Machine-learning estimates, not calculations

ML-estimated r2SCAN+rVV10 gives the Be(0001)/LaZn(100) interface a work per unit area to separate the interface into two free surfaces of 2.59 J/m^2.
ML-estimated r2SCAN+rVV10 gives the Ti₃SiC₂(101̄2)/ZnF₂(100) interface (remark: this method failed a lab check: work of separation) a work per unit area to separate the interface into two free surfaces of 2.13 J/m^2.
ML-estimated r2SCAN+rVV10 predicts that the TaAs₂(201̄)/SnS₂(0001) interface (remark: this method failed a lab check: work of separation) has a work per unit area to separate the interface into two free surfaces of 0.32 J/m^2.
ML-estimated r2SCAN+rVV10 predicts that the Mo₃Te₄(112̄0)/Nb₃Al₂C(110) interface has a work per unit area to separate the interface into two free surfaces of 1.81 J/m^2.
ML-estimated r2SCAN+rVV10 predicts that the hexagonal C(0001)/Au(110) interface has a work per unit area to separate the interface into two free surfaces of 0.51 J/m^2.
ML-estimated r2SCAN+rVV10 gives P63/mmc Dy(10-11) on P6422 TaSi2(10-11) a work per unit area to separate the interface into two free surfaces of 3.28 J/m^2.
ML-estimated r2SCAN+rVV10 predicts that C2/m TaTe2(20-1) on P-62m Pd2Si(10-10) has a work per unit area to separate the interface into two free surfaces of 1.27 J/m^2.
ML-estimated r2SCAN+rVV10 gives the Mg(101̄0)/ZrW₂(111) interface a work per unit area to separate the interface into two free surfaces of 3.52 J/m^2.
ML-estimated r2SCAN+rVV10 predicts that the GdNbO₄(010)/Ca₂ZnN₂(110) interface has a work per unit area to separate the interface into two free surfaces of 0.67 J/m^2.
ML-estimated r2SCAN+rVV10 gives the ZnSe(110)/Ge₂ON₂(100) interface a work per unit area to separate the interface into two free surfaces of 1.74 J/m^2.
ML-estimated r2SCAN+rVV10 predicts that the B-type pentoxide-type Nb₂O₅(111)–Y(0001) interface (remark: this method failed a lab check: a work of adhesion's change between two substrates) has a reversible work per unit area to separate the interface into two free surfaces of 3.78 J/m^2.
ML-estimated r2SCAN+rVV10 predicts that Fm-3m VN(100) on Fd-3m Bi2Ru2O7(100) has a work per unit area to separate the interface into two free surfaces of 1.44 J/m^2.
ML-estimated r2SCAN+rVV10 gives the ThSe(100)/CoAl(110) interface a work per unit area to separate the interface into two free surfaces of 2.59 J/m^2.
ML-estimated r2SCAN+rVV10 gives the WB(001)/Mo₂C(111) interface a work per unit area to separate the interface into two free surfaces of 4.08 J/m^2.
ML-estimated r2SCAN+rVV10 predicts that the In(001)/MgF₂(100) interface (remark: this method failed a lab check: work of separation) has a work per unit area to separate the interface into two free surfaces of 0.23 J/m^2.
ML-estimated r2SCAN+rVV10 predicts that P-6m2 MoP(10-10) on Pnma SrCaSi(100) (remark: this method failed a lab check: work of separation) has a work per unit area to separate the interface into two free surfaces of 1.6 J/m^2.
ML-estimated r2SCAN+rVV10 predicts that the CoPt(001)/Gd₂BiO₂(001) interface has a work per unit area to separate the interface into two free surfaces of 3.74 J/m^2.
ML-estimated r2SCAN+rVV10 predicts that the C-terminated antiperovskite-type Ti₃AlC(111)–Bi(0001) interface (remark: this method has passed no lab check, and failed one on pairs that react) has a reversible work per unit area to separate the interface into two free surfaces of 1.11 J/m^2.
ML-estimated r2SCAN+rVV10 gives the KNdS₂(101̄4)/Na₂Te(110) interface a work per unit area to separate the interface into two free surfaces of 0.4 J/m^2.
ML-estimated r2SCAN+rVV10 predicts that Im-3m Ta(111) on Fd-3m HfW2(111) has a work per unit area to separate the interface into two free surfaces of 5.93 J/m^2.
ML-estimated r2SCAN+rVV10 predicts that the ZrSi₂(010)/Pb(110) interface has a work per unit area to separate the interface into two free surfaces of 1.84 J/m^2.
ML-estimated r2SCAN+rVV10 predicts that the TaN(101̄0) (P6̄m2)/TiW(100) [bcc (100)] interface has a work per unit area to separate the interface into two free surfaces of 3.5 J/m^2.
ML-estimated r2SCAN+rVV10 gives C2/m Ni3Sn4(001) on R-3m LiPb(01-12) a work per unit area to separate the interface into two free surfaces of 1.24 J/m^2.
ML-estimated r2SCAN+rVV10 predicts that Pnnm FeSe2(010) on P42/mnm Bi2MgO6(110) has a work per unit area to separate the interface into two free surfaces of 1.29 J/m^2.
ML-estimated r2SCAN+rVV10 gives the Al₂O₃(112̄0) (corundum type)–La(001) interface (remark: this method failed a lab check: a work of adhesion's change between two substrates) a reversible work per unit area to separate the interface into two free surfaces of 1.4 J/m^2.
ML-estimated r2SCAN+rVV10 gives the AlGaN₂(100) [wurtzite (11-20)]/Ag₂O₃(010) interface a work per unit area to separate the interface into two free surfaces of 3.4 J/m^2.
ML-estimated r2SCAN+rVV10 predicts that P-3m1 CaCd2P2(0001) on R-3m Ba3V2O8(0001) has a work per unit area to separate the interface into two free surfaces of 0.49 J/m^2.
ML-estimated r2SCAN+rVV10 predicts that the HoTl(100)/Mg(101̄1) interface has a work per unit area to separate the interface into two free surfaces of 1.71 J/m^2.
ML-estimated r2SCAN+rVV10 predicts that the HoTl(110)/CdTe(110) interface (remark: this method failed a lab check: work of separation) has a work per unit area to separate the interface into two free surfaces of 1.16 J/m^2.
ML-estimated r2SCAN+rVV10 gives the SrNb₄O₆(001)/Ta₂C(011̄1) interface a work per unit area to separate the interface into two free surfaces of 1.99 J/m^2.
ML-estimated r2SCAN+rVV10 predicts that the Ta₂N(0001)/PtIn₂(111) interface has a work per unit area to separate the interface into two free surfaces of 2.99 J/m^2.
ML-estimated r2SCAN+rVV10 gives R-3c InBO3(10-11) on P212121 Ag2GeO3(010) a work per unit area to separate the interface into two free surfaces of 1.35 J/m^2.